Surrogate-model predictions

Pd(001) in contact with MgSiN2(100) (β-NaFeO2 structure)
functional: ML-estimated r²SCAN+rVV10
remark: this method failed its lab check
work of separation (WoS): 2.44 J m⁻²

film of Pd16S7(110) on Nb3Si2(111)
functional: ML-estimated r²SCAN+rVV10
work of interfacial separation: 3.79 J m⁻²

film of CuAu(110) on Hf5Si3(0001)
functional: ML-estimated r²SCAN+rVV10
work of interfacial separation: 3.86 J m⁻²

film of BaSnO3(100) on RbCaF3(100)
functional: ML-estimated r²SCAN+rVV10
work of interfacial separation: 1.05 J m⁻²

film of Mg(10-11) on TaN(10-10) [P-6m2]
functional: ML-estimated r²SCAN+rVV10
work of interfacial separation: 1.82 J m⁻²

film of ScSb(100) on Mo3Al2C(100)
functional: ML-estimated r²SCAN+rVV10
work of interfacial separation: 2.41 J m⁻²

film of NdCd(111) on RbF(100)
functional: ML-estimated r²SCAN+rVV10
remark: this method failed a lab check: work of separation
work of interfacial separation: 0.56 J m⁻²

P63/mmc Dy(0001) on R-3m B13C2(0001)
functional: ML-estimated r²SCAN+rVV10
work of interfacial separation: 4.2 J m⁻²

film of Ti4O5(001) on TlBr(110)
functional: ML-estimated r²SCAN+rVV10
remark: this method failed a lab check: work of separation
work of interfacial separation: 0.8 J m⁻²

film of NbO(100) on CoO(100)
functional: ML-estimated r²SCAN+rVV10
remark: this method failed a lab check: work of separation
work of interfacial separation: 3.14 J m⁻²

film of Nb5Te4(110) on Zr3GeO8(101)
functional: ML-estimated r²SCAN+rVV10
remark: this method failed a lab check: work of separation
work of interfacial separation: 1.15 J m⁻²

film of TaO2(100) on V3Sb(110)
functional: ML-estimated r²SCAN+rVV10
work of interfacial separation: 3.08 J m⁻²

P6/mmm BaAg5(0001) on P-3m1 TiS2(0001)
functional: ML-estimated r²SCAN+rVV10
remark: this method failed a lab check: work of separation
work of interfacial separation: 1.51 J m⁻²

film of Tm(10-10) on Ti2InN(0001)
functional: ML-estimated r²SCAN+rVV10
work of interfacial separation: 3.23 J m⁻²

Cd(0001) in contact with MoO2(100) (tugarinovite structure)
functional: ML-estimated r²SCAN+rVV10
remark: this method has passed no lab check, and failed one on pairs that react
work of separation (WoS): 0.74 J m⁻²

Rh(111) in contact with Ti5Si3(10−10) (Mn5Si3 structure)
functional: ML-estimated r²SCAN+rVV10
remark: this method has passed no lab check, and failed one on pairs that react
work of separation (WoS): 5.73 J m⁻²

R-3m NaLuS2(10-14) on Pnnm InS(100)
functional: ML-estimated r²SCAN+rVV10
work of interfacial separation: 0.47 J m⁻²

film of Cd(0001) on RuB2(100)
functional: ML-estimated r²SCAN+rVV10
work of interfacial separation: 1.89 J m⁻²

Fe(110) in contact with Ga2O3(0001) (corundum structure)
functional: ML-estimated r²SCAN+rVV10
remark: this method failed a lab check: a work of adhesion's change between two substrates
work of separation (WoS): 1.88 J m⁻²

P21/m V2O5(001) on Pnma BaCO3(001)
functional: ML-estimated r²SCAN+rVV10
work of interfacial separation: 0.28 J m⁻²

film of LiOH(001) on BaSe(100)
functional: ML-estimated r²SCAN+rVV10
work of interfacial separation: 0.44 J m⁻²

Pnma Sr3SiO(010) on Pnna GeAsSe(001)
functional: ML-estimated r²SCAN+rVV10
work of interfacial separation: 0.75 J m⁻²

film of SrPd5(10-10) on SnSe(010) [Cmcm]
functional: ML-estimated r²SCAN+rVV10
remark: this method failed a lab check: work of separation
work of interfacial separation: 1.82 J m⁻²

Fm-3m LuS(100) on P63/mmc Pm(0001)
functional: ML-estimated r²SCAN+rVV10
work of interfacial separation: 1.61 J m⁻²